Values estimated by a neural network for possibly hypothetical materials (not calculations).

Calculations on Cl_O in MoBaO4 (I4_1/a) with ML-r2SCAN with HSE06 band edges (remark: further charges may be stable) yield a (0/-) thermodynamic transition level above the valence band edge of 5.12 eV.
Calculations on Ba4Bi14Mo3S7Br6 (P-1) with ML-DFT (r2SCAN) yield a high-frequency dielectric constant ε∞ (r2SCAN) of 10.0.
Calculations on diffusion of interstitial Ca in MnCa (Pm-3m) (path: the easiest) with ML-r2SCAN on a learned potential's paths yield a migration energy of 0.11 eV.
With ML-DFT (r2SCAN), we obtain for Rb3HfF7 (P4/mbm) a predicted Eg of 6.64 eV.
Calculations on the perovskite YScO3(110)/cubic NaBr(100) heterojunction, coincidence cell 3 with ML-r2SCAN+rVV10 with HSE06 band edges yield a valence-band edge of the film above that of the substrate of 0.38 eV.
Calculations on AlMnIr2(102) (P4/mmm) with ML-DFT (r2SCAN) yield a vacuum work function of 4.95 eV.
With ML-DFT (r2SCAN), we obtain for ZrPt2Ra3O9 (P6_3/mmc) (remark: without LO-TO splitting) a maximum zone-center phonon frequency (no LO-TO splitting) of 749 cm⁻¹.
With ML-DFT (r2SCAN), we obtain for crystalline Ti3MoN4 on amorphous SiO2 (remark: a learned potential made the glass) an ideal work of separation with unrelaxed surfaces of 0.78 J m-2.
Calculations on Rh2BiAsTe2 (P2_1) with ML-hybrid DFT (HSE06) yield a predicted Eg of 0.41 eV.
With ML-r2SCAN+rVV10, we obtain for C13H15N5O2S(510) (C2/c) an ionization potential (IP) of 5.36 eV.
With ML-r2SCAN, quasi-harmonic to first order, we obtain for Sn2Tl2Se3 (C2/m) a r2SCAN-calculated average linear thermal expansivity at room temperature of 22.3 ppm/°C.
With ML-DFT (r2SCAN), we obtain for Cu3Ga10Sc3Ca6 (I4_1md) an electron-phonon resistivity at 300 K of 70 μΩ-cm.
With ML-DFT (PBEsol), we obtain for Ti2LuP3 (P-3m1) an incompressibility of 130 GPa.
Calculations on bilayer AuAgI4 with ML-r2SCAN+rVV10 (remark: this method failed a lab check) yield an ideal work of separation of 0.264 J m-2.
Calculations on a-Ge0.6Al0.4O1.1N0.47 on a single-layer WSe2 substrate with ML-r2SCAN with hybrid band edges (remark: a learned potential made the glass; this method failed a lab check) yield an electron injection barrier of 0.13 eV.
With ML-DFT (r2SCAN), we obtain for CdB4As4S(11-20) (R3m) a specific surface energy of 0.89 J m-2.